Estimates, from a fitted model

compound | ML-estimated band gap [electronvolts]
Rb$_{3}$Dy$_{3}$Hg$_{2}$Te$_{8}$, 1.7
SrReH$_{9}$, 3.7
Ga$_{0.9}$In$_{0.1}$As$_{0.079}$Sb$_{0.921}$, 0.61
Rb$_{2}$ZnTe$_{2}$, 3.1
RuS$_{1.75}$Se$_{0.25}$, 1.3
AlAg$_{1.75}$Sb$_{5.52}$Bi$_{0.23}$Te$_{11}$, 0.40
AgS$_{4}$N$_{3}$, 2.6
Sr2W0.85Mo0.15O5 (Pna21), 3.7